Surrogate-model predictions

molybdenum(110) deposited on hexagonal gallium nitride (11-20) | ML-estimated r2SCAN+rVV10 (remark: this method failed a lab check: work of separation) | work of separation W_sep: 2.95 J m-2
ZrW2(111) deposited on chromium tetraboride (001) | ML-estimated r2SCAN+rVV10 | work of separation W_sep: 5.64 J m-2
thorium monotelluride (111) deposited on hexagonal lanthanum(0001) | ML-estimated r2SCAN+rVV10 | work of separation W_sep: 1.77 J m-2
Ir(111) on MoC(10−10) (tungsten carbide structure) | ML-estimated r2SCAN+rVV10 (remark: this method has passed no lab check, and failed one on pairs that react) | work of separation W_sep: 4.76 J m-2